# Values estimated by a neural network for real and hypothetical materials (not calculations)

When Ag2GeP2 (I-42d) is calculated with ML-r2SCAN meta-GGA, the predicted VBM–CBM gap is 0.00 eV.
When C24H20N2O10 (P1) is calculated with ML-r²SCAN+rVV10, the effective mass of holes is 9.7 m_0.
We ran ML-r2SCAN meta-GGA on a (107) slab of Y3Mn2N6 (I4/mmm) and found that its surface formation energy is 1.35 J m-2.
We ran ML-r2SCAN meta-GGA on a dilute Si solute in Cu and found that its solution enthalpy referenced to the pure solute element is -0.22 eV.
We ran ML-r2SCAN meta-GGA on Na2AgPdF6 (P1) and found that its enthalpy of formation is -2.03 eV per atom.
We ran ML-r²SCAN with hybrid band edges on 4H-SiC with an a-Al0.6Ti0.4O1.7 overlayer (remark: a learned potential made the glass; this method failed a lab check) and found that its electron injection barrier is 0.12 eV.
We ran ML-r²SCAN+rVV10 on monolayer SnSe on NiSi2(111) and found that its work per unit area to rigidly separate the interface is 0.98 J m-2.
We ran ML-r²SCAN with HSE06's shift on K0.48Si0.3Zn0.22Ox glass (remark: a learned potential made the glass; this method failed a lab check) and found that its predicted band gap energy by the Tauc method is 4.01 eV.